Surrogate-model predictions

Q: What does estimated r²SCAN+rVV10 give for cubic Pd3Sn(111) deposited on tetragonal lead fluorobromide (001) (remark: this method failed a lab check: work of separation)?
A: The work of separation is 0.47 J/m².

Task: estimate the estimated r²SCAN+rVV10 result for I4/mmm In(001) on Fm-3m ScSb(100).
Answer: work of separation 0.83 J/m²

Task: estimate the estimated r²SCAN+rVV10 result for P6/mmm LaCu2(10-11) on R-3m RbHoSe2(0001) (remark: this method failed a lab check: work of separation).
Answer: work of separation 0.35 J/m²

Q: What does estimated r²SCAN+rVV10 give for tetragonal Zr2Ni(211) deposited on trigonal lanthanum oxysulfide (0001) (remark: this method failed a lab check: work of separation)?
A: The work of separation is 1.85 J/m².

Q: What does estimated r²SCAN+rVV10 give for W(110) on PtSi(210) (MnP structure) (remark: this method has passed no lab check, and failed one on pairs that react)?
A: The work of separation is 3.78 J/m².

Task: estimate the estimated r²SCAN+rVV10 result for Pnma IrSi(101) on Fm-3m Cu(111).
Answer: work of separation 3.49 J/m²

Task: estimate the estimated r²SCAN+rVV10 result for tetragonal BaNb4O6(100) deposited on cubic YbHg(100).
Answer: work of separation 2.06 J/m²

Q: What does estimated r²SCAN+rVV10 give for hexagonal copper scandium oxide (11-20) deposited on cubic calcium fluoride (110)?
A: The work of separation is 1.46 J/m².

Q: What does estimated r²SCAN+rVV10 give for the cerium(111)–lithium fluoride (110) (rock salt type) interface (remark: this method failed a lab check: a work of adhesion's change between two substrates)?
A: The work of separation is 0.77 J/m².

Q: What does estimated r²SCAN+rVV10 give for tetragonal CoPt(001) deposited on tetragonal calcium tungstate (001) (remark: this method failed a lab check: work of separation)?
A: The work of separation is 1.42 J/m².

Q: What does estimated r²SCAN+rVV10 give for cubic copper(100) deposited on cubic LuIr2(100)?
A: The work of separation is 3.63 J/m².

Task: estimate the estimated r²SCAN+rVV10 result for Fddd Ag2SO4(011) on C2/m Gd3BiO3(100).
Answer: work of separation 1.78 J/m²

Task: estimate the estimated r²SCAN+rVV10 result for orthorhombic phosphorus(010) deposited on orthorhombic AlInN2(100) [wurtzite (11-20)].
Answer: work of separation 0.56 J/m²

Q: What does estimated r²SCAN+rVV10 give for the rhodium(111)–magnesium fluoride (100) (rutile type) interface (remark: this method failed a lab check: a work of adhesion's change between two substrates)?
A: The work of separation is 0.45 J/m².

Q: What does estimated r²SCAN+rVV10 give for cubic silver(111) deposited on cubic Pd13Te3(111)?
A: The work of separation is 2.4 J/m².

Q: What does estimated r²SCAN+rVV10 give for I4/m Nb5Te4(110) on Pnma BaCu2S2(001) (remark: this method failed a lab check: work of separation)?
A: The work of separation is 0.99 J/m².

Task: estimate the estimated r²SCAN+rVV10 result for I4/mcm Pt3Ge(101) on Pnma YFeO3(110) (remark: this method failed a lab check: work of separation).
Answer: work of separation 1.95 J/m²

Q: What does estimated r²SCAN+rVV10 give for Im-3m Ta(111) on Cmme Pb2OClF(010) (remark: this method failed a lab check: work of separation)?
A: The work of separation is 1.04 J/m².

Task: estimate the estimated r²SCAN+rVV10 result for Ca(111) on Ni2B(112) (CuAl2 structure) (remark: this method has passed no lab check, and failed one on pairs that react).
Answer: work of separation 3.09 J/m²

Task: estimate the estimated r²SCAN+rVV10 result for orthorhombic palladium monosilicide (111) deposited on tetragonal titanium diantimonide (101).
Answer: work of separation 1.83 J/m²

Task: estimate the estimated r²SCAN+rVV10 result for the lead(111)–vanadium carbide (001) (rock salt type) interface (remark: this method has passed no lab check, and failed one on pairs that react).
Answer: work of separation 0.94 J/m²

Q: What does estimated r²SCAN+rVV10 give for I4/mcm TiSb2(110) on R-3c AlF3(10-11) (remark: this method failed a lab check: work of separation)?
A: The work of separation is 0.77 J/m².

Task: estimate the estimated r²SCAN+rVV10 result for the tantalum(110)–lead fluoride (110) (fluorite type) interface (remark: this method failed a lab check: a work of adhesion's change between two substrates).
Answer: work of separation 1.6 J/m²

Q: What does estimated r²SCAN+rVV10 give for tetragonal pentamolybdenum trisilicide (101) deposited on rhombohedral molybdenum disulfide (0001) (remark: this method failed a lab check: work of separation)?
A: The work of separation is 1.19 J/m².